Surrogate-model predictions

ZnTe (space group F-43m), H(i) [+1], zinc-blende
functional: ML-predicted r2SCAN
hopping barrier for long-range diffusion: 0.47 eV

alpha-quartz GeO2, nearest-neighbour configuration of an interstitial H atom and the In_Ge substitutional defect
functional: ML-HSE06
reaction energy gain for In_Ge(-1) + H_i(+1) → In_Ge–H_i(0): 1.25 eV